ML estimates for real and hypothetical materials

Zr2ScNi2Ge2Mo (No. 107) by ML-r2SCAN meta-GGA -> formation energy per atom -0.6 eV per atom
K3V2Ga3Si6C4O30 (P1) by ML-r²SCAN+U (remark: without LO-TO splitting) -> top zone-centre optical mode 1570 cm⁻¹
RbTi4O3N2 (No. 187) by ML-r²SCAN+rVV10 -> K_0 188 GPa
MnAl4HgSeS5 (No. 121) by ML-DD-RSH-CAM -> predicted energy band gap 3.1 eV
ordered Rb0.25Na0.75ScS2 (No. 166), point defect Zr_Sc by ML-HSE06 hybrid DFT (remark: further charges may be stable) -> E(+/0) - E_VBM 2.3 eV
Y3RhSc2 (P4/mmm) by ML-r2SCAN meta-GGA -> formation energy per atom -0.2 eV per atom
Mg2CdSe3 (No. 9), (0 1 0)-oriented surface by ML-r²SCAN+rVV10 -> surface formation energy 0.6 J/m2
Ca2Y3Lu9Cu4O24 (P-1), (100) surface by an ML model of the study of adsorption in HSE06+D4 (starting from r²SCAN's structures) -> H2O adsorption energy (HSE06+D4) -1.2 eV
Y2Au/c-BN(001) Schottky contact by ML-r²SCAN with HSE06 band edges (remark: this method failed a lab check) -> n-type Schottky barrier height 3.4 eV
IrRh9Pt2 (P4/mmm) by ML-r2SCAN meta-GGA -> formation energy per atom 0.0 eV per atom
AgTiVO5 (P212121) by ML-r²SCANh -> ε(0) 23
Ga0.3125In0.6875As–Al0.1875In0.8125P heterointerface, strained to GaP0.25Sb0.75 (001) by ML-HSE06+SOC (remark: this method failed a lab check) -> valence band discontinuity ΔE_v (positive if higher in In0.6875Ga0.3125As) 0.4 eV